Output of a DFT surrogate for real and hypothetical materials.

ML-HSE06 run on monazite-type plutonium(III) orthophosphate finished: birefringence δ = 0.049
ML-r2SCAN run on Cd2 O6 Sc1 Ta1 in P2₁/c finished: birefringence δ = 0.025